Surrogate-model predictions

When vacancy-mediated Mg diffusion in SiC (F-43m) (3C, on Si's site, paired with a vacancy of Si, charge +2) is calculated with ML-predicted r2SCAN, the migration enthalpy is 5.21 eV. When a nearest-neighbor pair of an extra, interstitial K atom and interstitial Cr in sapphire (Al2O3) is calculated with ML-estimated HSE06, the neutral-state association energy is 1.65 eV. We ran ML-estimated HSE06 on the nearest-neighbour pair of Zn substituting for In and the I-on-O substitution in bixbyite In2O3 and found that its binding energy (positive if they attract) (I_O(+3) + Zn_In(+1) → I_O–Zn_In(+4)) is 1.73 eV. When a complex of a germanium atom occupying a zirconium site and zirconium at an oxygen site in monoclinic ZrO2 is calculated with estimated HSE06, the charge-conserving binding energy for Ge_Zr(-2) + Zr_O(0) → Ge_Zr–Zr_O(-2) is 2.22 eV. When a complex of silver substituting for hafnium and a Co_i interstitial in baddeleyite-type HfO2 is calculated with surrogate HSE06, the E_B (neutral) is 6.72 eV. We ran ML-estimated HSE06 on the Ba interstitial, q = +2 in Ga2O3 (β-phase) and found that its activation energy for migration is 1.01 eV. When the C-on-N substitution directly beside the As-on-N substitution in wurtzite AlN (P63mc) is calculated with ML-predicted HSE06 (remark: shallow levels aren't counted), the transition level for +3/+2 relative to the VBM is 0.58 eV.